The following values are all machine-learning estimates of the named functional's results, rather than calculations or measurements. Some random noise has been added.

According to estimated r2SCAN, the work of separation after relaxation for YB6(111) (calcium hexaboride structure) covered first with a sheet density of 6.9e14 C atoms per cm² and then with Ag(111) (remark: not checked against measurements) equals 0.8 J/m2.
Estimated HSE06 | an interstitial Co atom and a single Sb atom replacing Be on neighbouring sites in wurtzite BeO | neutral binding energy (referenced to the two isolated neutral defects, positive if pairing is favoured) | 0.7 eV
The entry for the nearest-neighbour configuration of one B atom adsorbed on the sheet and C on the Se sublattice in monolayer WSe2 (remark: all defects neutral) records the estimated HSE06 pair binding energy as 2.30 eV.
Entry for one B atom in place of a host Hf atom with the Sc interstitial as its nearest neighbour in hafnon, HfSiO4 (remark: all defects neutral): estimated HSE06 pair binding energy = about 9.4 eV.
Estimated HSE06 | the vacancy-dopant cluster Mg2TeV in silicon (remark: all defects neutral) | total vacancy-dopant binding energy | 6.5 eV
If you need the relaxed interfacial work of separation for an overlayer of Ta(110) on Nb2O5(111) (B-type pentoxide structure) with S at a dose of 1.1e15 cm^-2 at the buried interface (remark: this method failed a lab check: a work of adhesion's change between two substrates), estimated r2SCAN+rVV10 gives about 0.4 J/m².
Going by estimated HSE06, the neutral-interstitial binding energy for the vacancy-centred Bi2V cluster in silicon with one Co atom in an interstitial position attached should be 2.0 eV.
